README: all listed values are machine-learned estimates of what the stated method would give and should not be cited as calculations or measurements. Some random noise has been added.

The binding energy (positive if they attract) (between neutral defects) that ML-estimated hybrid DFT (HSE06) assigns to a nearest-neighbor Pd_Si–Au_i pair in hafnon (hafnium orthosilicate) is about 3.5 eV.
As for a nearest-neighbor Zn(Mo)–P(S) pair in molybdenite (MoS2) (P6_3/mmc), the binding energy of the complex (neutral pair from neutral constituents, positive if bound) with ML-estimated hybrid DFT (HSE06) comes out at 0.11 eV.
The value we adopt for the ML-estimated hybrid DFT (HSE06) E$_{b}$ for neutral defects (energy released on pairing) of the Al$_\text{i}$-Te$_\text{As}$ associate in gallium arsenide is 0.1 eV.
At the ML-estimated hybrid DFT (HSE06) level, the E$_b$ (positive = bound) for neutral pair from neutral constituents for a W-on-Ga substitution adjacent to a H-on-P substitution in 3C-GaP is 0.6 eV.
System: interstitial gold next to fluorine-site chlorine in cubic CaF2; functional: ML-estimated hybrid DFT (HSE06); Eb (neutral pair from neutral constituents, positive if bound): about 0.6 eV.
Result for an O-site vacancy paired with substitutional Sb on the O site (V<sub>O</sub>–Sb<sub>O</sub>) in α-quartz germanium oxide (P3<sub>1</sub>21, #152), ML-estimated hybrid DFT (HSE06) level, binding energy of the complex (> 0 is attractive) for neutral defects: about 2.09 eV.
ML-estimated hybrid DFT (HSE06) | Co replacing Ti neighboring Ni in an interstitial position in anatase titania (I4_1/amd, #141) | association energy (neutral pair from neutral constituents, energy cost of separating the pair) | about 3.77 eV
The ML-estimated hybrid DFT (HSE06) value of the binding energy for Se occupying one Mo site and an added Ru atom on top of the layer side by side in ML molybdenum ditelluride (remark: all defects neutral) is 2.7 eV.
We consider the Mo-Cu pair (Mo_Ca–Cu_i) in cubic CaF2, for which the ML-estimated hybrid DFT (HSE06) binding energy E_b (neutral pair from neutral constituents, positive means attraction) is 0.6 eV.
Property: Eb (neutral pair from neutral constituents, positive means attraction); system: a vacancy of S next to interstitial Au in zinc-blende ZnS (F-43m); ML-estimated hybrid DFT (HSE06) value: 5.2 eV.
With the ML-estimated hybrid DFT (HSE06) functional, the binding energy for a single Au adatom immediately neighbouring the Cl adatom in ML molybdenum diselenide (remark: all defects neutral) works out to 2.84 eV.
